Learned estimates of DFT results for possibly hypothetical materials.

Compound, Space group, Case, Theory, Remark, Result
MnRuSbO6, "Pbcn, no. 60", -, ML-r2SCAN+U and HSE06, -, strongest infrared line wavenumber 534 1/cm
CsC3S2O4, "P21/c, no. 14", -, ML-r2SCAN + SOC, -, SOC-induced conduction-band spin splitting 0.0 meV
chromium disulfide (CrS2), "Pnnm, no. 58", -, ML-r2SCAN+U, -, ε2^inter(5 eV) 8.5
lithium molybdate(IV) (Li2MoO3), "C2/m, no. 12", -, ML-r2SCAN+U shifted to the HSE06 gap, -, direct optical absorption onset E_onset at 10 μm⁻¹ 2.32 eV
Li2CaCeICl7, "P21/c, no. 14", -, ML-r2SCAN + SOC, -, r2SCAN-calculated gap including spin-orbit effects 0.68 eV
Ti4VN, Cmc21, -, ML-r2SCAN, -, optical absorption per unit volume of a small spherical particle in water between 700 and 1350 nm 4.58 μm²/μm³
KErP4O12, "P21, no. 4", -, ML-DD-r2SCANH with spin-orbit coupling, 4f levels left out, offset of the lowest direct gap above the band gap computed with DD-r²SCANH 0.055 eV
LiCdScF6, "P-31c, no. 163", -, ML-r2SCAN shifted to the HSE06 gap, -, refractive index for 589 nm light polarised normal to the c axis 1.51
β-gallia-type gallium oxide (100) with an AgMg (110) overlayer, -, -, ML-r2SCAN+rVV10, this method failed a lab check, θc 93 deg
Ba4(CN2)N2, "Pnma, no. 62", -, ML-r2SCAN, -, elastic stiffness C66 15.6 GPa
Ba6Sr6SbAs6P, P21/c, -, ML-r2SCAN+rVV10, -, predicted derivative of the smallest direct gap with respect to ln V 0.96 eV
NaZnP, "P4/nmm, no. 129", "Al(Zn), growth conditions most conducive to defect formation", ML-r2SCAN with HSE06 band edges, further charges may be stable, formation energy E_f of the defect with charge +1 for a Fermi level at the top of the valence band -0.55 eV
Gd3Hf3Ta3MnC7, "Immm, no. 71", -, ML-r2SCAN, -, longitudinal wave velocity 5.25 km s⁻¹
ScCuGa4, "I4/mmm, no. 139", -, ML-r2SCAN, -, ε2^inter(0.75 eV) 49.1
Rb2AgBi, "Cmcm, no. 63", -, ML-r2SCAN and r2SCAN+rVV10, -, highest polar LO phonon frequency 165 1/cm
Mn2Cu(PO4)3, "C2/c, no. 15", temp. 300 K, ML-r2SCAN+U, -, median phonon group velocity (heat-carrying modes) 2.29 km s⁻¹